Learned estimates of DFT results.

Calculations on P42/mnm IrO2(100) on C2/c Bi2Se3O10(100) with ML-r2SCAN+rVV10 with HSE06 band edges (remark: this method failed a lab check) yield a Schottky barrier Φn of 2.20 eV.

With ML-DFT-HSE06, we obtain for NbNd₃O₇ [C2, #5] (remark: without LO-TO splitting) a highest optical phonon frequency at Γ of 815 cm⁻¹.

With ML-DFT-r2SCAN, we obtain for Ba2Pt2Zn [Immm] an estimated VBM–CBM gap of 0.00 eV.

With ML-DFT-r2SCAN, we obtain for BaSiP₂ [R3, #146] a shear modulus of 26.6 GPa.

With ML-HSE06+SOC, we obtain for the GaAs₀.₆₈₇₅Sb₀.₃₁₂₅/Al₀.₅₆₂₅Ga₀.₄₃₇₅As₀.₅Sb₀.₅ interface (substrate: InAs(001)) (remark: this method failed a lab check) a CBO (Al₀.₅₆₂₅Ga₀.₄₃₇₅As₀.₅Sb₀.₅ − GaAs₀.₆₈₇₅Sb₀.₃₁₂₅) of 0.71 eV.

With ML-DFT-r2SCAN, we obtain for Co₂Ti₂Te [Immm, #71] a ħω_p of 2.85 eV.

Calculations on the SrZr₀.₅Ti₀.₅O₃/LaScO₃ interface (substrate: Ba₀.₅Sr₀.₅TiO₃(001)) with an ML model of a dielectric-dependent hybrid+SOC (remark: this method failed a lab check) yield a CBO (LaScO₃ − SrZr₀.₅Ti₀.₅O₃) of 1.82 eV.

With ML-HSE06+SOC, we obtain for the In₀.₁₈₇₅Al₀.₈₁₂₅P/In₀.₃₇₅Al₀.₂₅Ga₀.₃₇₅P interface (substrate: MgS₀.₈₁₂₅Se₀.₁₈₇₅(110)) (remark: this method failed a lab check) a CBO (In₀.₃₇₅Al₀.₂₅Ga₀.₃₇₅P − In₀.₁₈₇₅Al₀.₈₁₂₅P) of 0.26 eV.

With ML-DFT-r2SCAN, we obtain for Al₂Au₂Cu [Pmmn, #59] an estimated VBM–CBM gap of 0.00 eV.

With ML-DFT-HSE06, we obtain for the BaAg₃F₆(001) surface [P2₁/c, #14] (from the bulk band edges) an ionization potential of 6.82 eV.

Calculations on the interface between Co(0001) and ThO₂(110) with ML-r2SCAN+rVV10 with HSE06 band edges yield a Schottky barrier Φn of 2.95 eV.

Calculations on the In₀.₂₅Ga₀.₇₅As₀.₃₁₂₅Sb₀.₆₈₇₅/In₀.₅₆₂₅Ga₀.₄₃₇₅As₀.₈₁₂₅Sb₀.₁₈₇₅ interface (substrate: Al₀.₁₈₇₅Ga₀.₈₁₂₅Sb(001)) with ML-HSE06+SOC (remark: this method failed a lab check) yield a CBO (In₀.₅₆₂₅Ga₀.₄₃₇₅As₀.₈₁₂₅Sb₀.₁₈₇₅ − In₀.₂₅Ga₀.₇₅As₀.₃₁₂₅Sb₀.₆₈₇₅) of -0.37 eV.